Neural-network predictions for materials that may not exist:

ML-r2SCAN+rVV10 with HSE06 band edges run on P4/nmm BiOI (001)/F-43m GaAs (100) junction, coincidence cell 2 finished: hole barrier from BiOI into GaAs = -2.4 eV
ML-DFT-r2SCAN run on Y3Ag3Sn6Bi4Rh2 [I4/mmm], (001) surface finished: surface energy γ = 0.4 J/m2
ML-r2SCAN+rVV10 with HSE06 band edges run on Ag (100)/single-layer SnS2 (remark: this method failed a lab check) finished: n-type Schottky barrier = 0.1 eV
ML-r2SCAN+rVV10 run on Ga2SnAg2S2 [P2_1/m] finished: estimated E_gap = 0.0 eV
ML-r2SCAN+rVV10 with HSE06 band edges run on Cd3SeS2 [Fdd2], hydrogen interstitial defect, in the growth limit that most favours this defect (remark: further charges may be stable) finished: energy of defect formation with the Fermi level at the gap centre = 1.2 eV
an ML model of the study of adsorption in HSE06 (starting from r2SCAN's structures) run on Mg2SiNi7B9 (110) surface [C2/c] finished: hybrid-DFT (HSE06) adsorption energy for *Cl = -1.6 eV
ML-r2SCAN+rVV10 with HSE06 band edges run on MgAl2Te4 [R-3m], Al on Te's site, in the growth that favours it most (remark: further charges may be stable) finished: energy of defect formation with the Fermi level at the gap centre = 2.3 eV
ML-r2SCAN+rVV10 run on amorphous Ta65Y22Hf13 oxide (remark: a learned potential made the glass) finished: elastic modulus (E) = 103 GPa
an ML model of the study of adsorption in HSE06+D4 (starting from r2SCAN's structures) run on Ta6W5Rh (001) surface [Immm] finished: energy change on fluorine adsorption using the HSE06 hybrid functional with Grimme's D4 dispersion = -2.1 eV
ML-r2SCAN+rVV10 run on C14H18CdO12S2 [P-1] finished: electron effective mass = 5 m₀
ML-r2SCAN+rVV10 with HSE06 band edges run on CdBeTe2 [I-42d], silver-for-cadmium substitution (remark: further charges may be stable) finished: (-/0) CTL above the VBM = 0.3 eV
ML-r2SCAN+rVV10 run on Ru (10-10)/single-layer WS2 finished: unrelaxed separation energy per unit area = 1.6 J/m2
ML-DFT-HSE06 run on Ca3Cu2Fe2O5S2 (101) surface [P1], from the bulk band edges finished: VBM depth below vacuum = 4.8 eV
ML-DFT-r2SCAN run on Ta3Ni [Pm-3n], Ni and Ta on each other's sites, charge: 0 finished: energy cost of swapping two nearby atoms = 1.0 eV
ML-DFT-r2SCAN run on GePdS2 (201) surface [C2/m] finished: surface energy γ = 0.2 J/m2
ML-DFT-r2SCAN run on CdSc3(BO3)4 [R32] finished: resistivity ρ at 300 K = 85 μΩ-cm